Estimated by a model fitted to DFT

formula; symmetry; case; functional; result
zinc-blende BN; -; substitutional phosphorus on the nitrogen site neighboring substitutional phosphorus on the boron site (PN–PB); ML-HSE06 hybrid DFT; binding energy Eb for EF at the VBM (> 0 is attractive) -0.27 eV
ordered Hf0.5Zr0.5O2; No. 7; substitutional nitrogen on the oxygen site neighboring substitutional lutetium on the hafnium site (NO–LuHf), compositionally ordered alloy; estimated HSE06 hybrid DFT; binding energy Eb for Lu(Hf)[-] + N(O)[2+] ⇌ (Lu(Hf)-N(O))[+] (> 0 is attractive) 0.49 eV
3C-SiC; F-43m; interstitial Cr next to interstitial F; surrogate HSE06 hybrid DFT; binding energy Eb for EF at the CBM (> 0 is attractive) 0.98 eV
rutile SnO2; No. 136; substitutional iodine on the oxygen site neighboring substitutional aluminum on the tin site (IO–AlSn); surrogate HSE06 hybrid DFT; binding energy Eb for Al(Sn)[0] + I(O)[+] ⇌ (Al(Sn)-I(O))[+] (> 0 is attractive) 1.5 eV
bixbyite In2O3; No. 206; substitutional iron on the indium site neighboring substitutional barium on the indium site (FeIn–BaIn); ML-estimated HSE06 hybrid DFT; binding energy Eb for neutral pair from neutral constituents (> 0 is attractive) 0.7 eV
alpha-Al2O3; R-3c; Be on Al's site next to a vacancy of O; ML-estimated HSE06 hybrid DFT; binding energy Eb for Be(Al)[0] + V(O)[2+] ⇌ (Be(Al)-V(O))[2+] (> 0 is attractive) 1.25 eV
InP; -; substitutional titanium on the indium site neighboring substitutional fluorine on the phosphorus site (TiIn–FP); ML-predicted HSE06 hybrid DFT; binding energy Eb for F(P)[2+] + Ti(In)[+] ⇌ (F(P)-Ti(In))[3+] (> 0 is attractive) -0.28 eV
zinc-blende Si0.5Ge0.5; No. 216; potassium in an interstitial position neighboring fluorine in an interstitial position (K(i)–F(i)), compositionally ordered alloy; ML-HSE06 hybrid DFT; binding energy Eb for EF at the CBM (> 0 is attractive) 0.6 eV
zircon (ZrSiO4); -; substitutional niobium on the silicon site neighboring substitutional iron on the silicon site (NbSi–FeSi); surrogate HSE06 hybrid DFT; binding energy Eb for EF at midgap (> 0 is attractive) 0.47 eV
monoclinic HfO2; No. 14; potassium in an interstitial position neighboring a vacancy on the oxygen sublattice (K(i)–V(O)); ML-HSE06 hybrid DFT; binding energy Eb for V(O)[+] + K(i)[+] ⇌ (V(O)-K(i))[2+] (> 0 is attractive) 0.15 eV
AlN; -; substitutional tungsten on the aluminum site neighboring substitutional silver on the aluminum site (WAl–AgAl); ML-HSE06 hybrid DFT; binding energy Eb for Ag(Al)[2-] + W(Al)[+] ⇌ (Ag(Al)-W(Al))[-] (> 0 is attractive) 1.25 eV
rutile GeO2; No. 136; substitutional titanium on the germanium site neighboring substitutional aluminum on the germanium site (TiGe–AlGe); ML-predicted HSE06 hybrid DFT; binding energy Eb for Al(Ge)[0] + Ti(Ge)[0] ⇌ (Al(Ge)-Ti(Ge))[0] (> 0 is attractive) 0.07 eV
rutile TiO2; -; substitutional zinc on the titanium site neighboring substitutional nitrogen on the oxygen site (ZnTi–NO); surrogate HSE06 hybrid DFT; binding energy Eb for N(O)[7+] + Zn(Ti)[-] ⇌ (N(O)-Zn(Ti))[6+] (> 0 is attractive) 0.95 eV
InGaZnO4; No. 10; fluorine in an interstitial position neighboring substitutional lanthanum on the indium site (F(i)–La(In)), compositionally ordered alloy; ML-predicted HSE06 hybrid DFT; binding energy Eb for neutral pair from neutral constituents (> 0 is attractive) 0.61 eV
cubic Y2O3; -; substitutional lanthanum on the yttrium site neighboring substitutional copper on the yttrium site (LaY–CuY); ML-predicted HSE06 hybrid DFT; binding energy Eb for neutral pair from neutral constituents (> 0 is attractive) 0.46 eV
A-type La2O3; -; hydrogen in an interstitial position neighboring copper in an interstitial position (H(i)–Cu(i)); ML-estimated HSE06 hybrid DFT; binding energy Eb for neutral pair from neutral constituents (> 0 is attractive) 3.5 eV
Si; -; lithium in an interstitial position neighboring carbon in an interstitial position (Li(i)–C(i)); ML-estimated HSE06 hybrid DFT; binding energy Eb for C(i)[-] + Li(i)[+] ⇌ (C(i)-Li(i))[0] (> 0 is attractive) 1.21 eV
CuAu-I ordered InGaAs2; P-4m2; Zr on In's site next to a vacancy of In, an ordered alloy; surrogate HSE06 hybrid DFT; binding energy Eb for Zr(In)[+] + V(In)[2-] ⇌ (Zr(In)-V(In))[-] (> 0 is attractive) 0.69 eV
GaN; -; iron in an interstitial position neighboring substitutional niobium on the gallium site (Fe(i)–Nb(Ga)); estimated HSE06 hybrid DFT; binding energy Eb for Nb(Ga)[+] + Fe(i)[+] ⇌ (Nb(Ga)-Fe(i))[2+] (> 0 is attractive) 0.1 eV
molybdenite (MoS2); No. 194; hydrogen in an interstitial position neighboring substitutional potassium on the molybdenum site (H(i)–K(Mo)); ML-predicted HSE06 hybrid DFT; binding energy Eb for EF at the CBM (> 0 is attractive) 1.13 eV
HfSiO4; No. 141; substitutional zirconium on the hafnium site neighboring substitutional titanium on the hafnium site (ZrHf–TiHf); surrogate HSE06 hybrid DFT; binding energy Eb for Ti(Hf)[+] + Zr(Hf)[0] ⇌ (Ti(Hf)-Zr(Hf))[+] (> 0 is attractive) -0.06 eV
alpha-quartz SiO2; P3221; C on O's site next to interstitial Li; ML-HSE06 hybrid DFT; binding energy Eb for C(O)[0] + Li(i)[+] ⇌ (C(O)-Li(i))[+] (> 0 is attractive) -0.04 eV
MgO; -; hydrogen in an interstitial position neighboring substitutional hafnium on the magnesium site (H(i)–Hf(Mg)); estimated HSE06 hybrid DFT; binding energy Eb for EF at the VBM (> 0 is attractive) -0.85 eV
Ge; -; lithium in an interstitial position neighboring carbon in an interstitial position (Li(i)–C(i)); ML-HSE06 hybrid DFT; binding energy Eb for C(i)[-] + Li(i)[+] + e⁻ ⇌ (C(i)-Li(i))[-] (> 0 is attractive) 0.96 eV